A machine-learned model estimated all of the following values to approximate the stated functional; they are not calculations or measurements. Some random noise has been added.

This section concerns an extra Na atom between lattice sites in the interfacial region of Nb3Rh/Si(110) (remark: an idealized interface), whose segregation energy (dopant energy at the best interface site minus that inside the semiconductor) in ML-predicted r2SCAN is -0.9 eV.
Turning to Ge on a host lattice site placed at the Nb2Se (relaxed from COD 2106860)-on-Si(001) interface (remark: an idealized interface), the ML-predicted r2SCAN interfacial segregation energy (energy at the preferred interface site, taking the semiconductor interior as zero) amounts to 0.1 eV.
For a substitutional In atom at the interface of PdH on Si(111) (remark: an idealized interface), ML-predicted r2SCAN gives the interfacial dopant segregation energy as about -2.0 eV.
The bulk-to-interface segregation energy that ML-predicted r2SCAN assigns to As occupying one Si site located at the Si(001)/YAs boundary (remark: an idealized interface) is -0.6 eV.
